Properties predicted by machine learning for real and hypothetical materials (not simulated directly)

Crystal, Space group, Functional, Hole mass [m_e]
MgSr2Te3, Pnma, ML-r2SCAN+rVV10, 0.9
Ca3PdSb2, Pnma, ML-r2SCAN+rVV10, 0.4
HfP2O7, C2/c, ML-r2SCAN meta-GGA, 5
V2Co2O7, Cm, ML-r2SCAN+U, 7